Machine-learning estimates, not calculations

alpha-Al2O3 (space group R-3c), Ge substituting for Al directly beside Nb substituting for Al by estimated HSE06 (remark: shallow levels aren't counted) => transition level for 0/-1 relative to the VBM 5.64 eV